Machine-learning estimates, not calculations

Crystal	Symmetry	System	Method	Remark	Result
4H-SiC	-	O_C-Ti_C pair	surrogate HSE06	-	energy gain upon O_C(+1) + Ti_C(0) → O_C–Ti_C(+1) 0.98 eV
ceria (CeO2)	-	C interstitial paired with the Cu_i defect at nearest-neighbour distance	ML-HSE06	-	binding energy of the complex formed via C_i(+2) + Cu_i(+1) → C_i–Cu_i(+3) 0.48 eV
GaP	F-43m	Se_i in the +4 charge state, zinc-blende	ML-estimated HSE06	-	migration barrier 2.07 eV
bixbyite Y2O3	-	complex of cadmium in place of one yttrium atom and substitutional gallium on the yttrium sublattice	ML-predicted HSE06	shallow levels aren't counted	position of the +1/0 level above the VBM 0.95 eV
wurtzite GaN	-	Fe_Ga-La_Ga complex	ML-estimated HSE06	shallow levels aren't counted	transition level above valence band (+1/0) 0.49 eV
2H-WS2	P63/mmc	Cu atom at an interstitial site beside a Ta_W substitution	estimated HSE06	-	binding energy of the 0 complex 0.64 eV
alpha-quartz GeO2	P3121	first-neighbour pair formed by the K interstitial and substitutional Si on the O site	ML-predicted HSE06	-	binding energy evaluated at the conduction band's bottom 1.38 eV
HfO2	P21/c	migration of interstitial yttrium, monoclinic, charge +3	estimated r2SCAN	-	migration enthalpy 2.35 eV
β-Ga2O3	-	-2 state of W_Ga–V_Ga pair	ML-r2SCAN	-	migration energy 2.86 eV
alpha-Al2O3	R-3c	Te-on-O substitution as a nearest neighbour of a single C atom replacing Al	ML-estimated HSE06	-	pair binding energy (C_Al(0) + Te_O(0) → C_Al–Te_O(0)) 2.35 eV
α-quartz SiO2	-	nearest-neighbour pair of a single C interstitial and substitutional B on the Si site	ML-HSE06	-	E_B (neutral) 4.5 eV
zinc-blende GaAs	F-43m	H at an interstitial site paired with an interstitial Cl atom at nearest-neighbour distance	ML-estimated HSE06	-	binding energy (Fermi level at mid-gap) 1.03 eV
YOF	R-3m	vacancy-mediated Hf diffusion, rhombohedral, on Y's site, paired with a vacancy of Y, charge -2	ML-predicted r2SCAN	-	rate-limiting migration barrier 3.32 eV
zircon-type HfSiO4	-	complex of As substituting for Si and substitutional Si on the Hf sublattice	surrogate HSE06	-	binding energy associated with As_Si(+1) + Si_Hf(+1) → As_Si–Si_Hf(+2) 0.05 eV
silicon	-	chlorine atom at an interstitial site paired with a Cu_i interstitial	surrogate HSE06	shallow levels aren't counted	transition level above valence band (+2/+1) 0.47 eV
zinc-blende BAs	-	hydrogen atom at an interstitial site beside manganese substituting for boron	surrogate HSE06	shallow levels aren't counted	transition level above valence band (0/-1) 0.9 eV